CaNdNiTaO6 [Pc] by ML-r2SCAN+U → shear modulus 80 GPa
triclinic H8C11N2ClO3 [P1, No. 1], neutral C-site vacancy, C-rich by ML-DFT-r2SCAN → defect formation enthalpy ΔH_f 0.1 eV
rhombohedral W3Zr (0001) surface [R-3m, No. 166] by ML-DFT-r2SCAN → surface formation energy 3.1 J/m²
interface of β-Al1.25In0.5Ga0.25O3 with β-(Al0.75In0.25)2O3, (001) orientation, at the in-plane lattice constant of β-Al0.25In0.25Ga1.5O3 by an ML model of a dielectric-dependent hybrid + spin-orbit coupling (remark: this method failed a lab check) → CBM of the second layer relative to the first layer 0.4 eV
Hf0.7Sc0.3O1.85 on 4H-SiC by ML-r2SCAN with hybrid band edges (remark: a learned potential made the glass; this method failed a lab check) → ΔE_c (insulator minus the semiconductor) 0.8 eV
monolayer ZrSe2 on Sb(01-12) by ML-r2SCAN+rVV10 → unrelaxed separation energy per unit area 0.4 J/m²
hexagonal AsZr (10-10) surface [P63/mmc, No. 194] by an ML model of the study of adsorption in HSE06 (starting from r2SCAN's structures) → E_ads(O) from HSE06 -1.8 eV
orthorhombic CDyGe2 [Cmcm, No. 63], neutral Dy-site vacancy, Dy-rich by ML-DFT-r2SCAN → defect formation enthalpy ΔH_f 4.1 eV
triclinic Bi2InMnO6 [P1, No. 1] by ML-r2SCAN+U and HSE06 → static dielectric constant κ 37
monolayer arsenene on NbN(100) by ML-r2SCAN+rVV10 → unrelaxed separation energy per unit area 1.4 J/m²
orthorhombic IrLaPt [Imma, No. 74] by ML-DFT-r2SCAN → shear modulus 63 GPa
monoclinic GaNbO2 (010) surface [P21/m, No. 11] by ML-DFT-r2SCAN → vacuum work function 4.2 eV
monoclinic CuNa5S5SeTl2 [P21/c, No. 14] by ML-DFT-HSE06 → estimated E_g 1.3 eV
amorphous La0.54Si0.46Ox by ML-DFT-HSE06 (remark: a learned potential made the glass) → estimated bandgap with tail states 5.6 eV
Sc7Ta3O18 [P1], Cl on O's site by ML-r2SCAN with HSE06 band edges (remark: further charges may be stable) → donor level (+/0) above E_v 4.5 eV
interface of AlAsP (P content 43.75%) with In0.0625Al0.25Ga0.6875As0.75P0.25, (110) orientation, at the in-plane lattice constant of GaAs by ML-HSE06 + spin-orbit coupling (remark: this method failed a lab check) → CBM of the second layer relative to the first layer 0.3 eV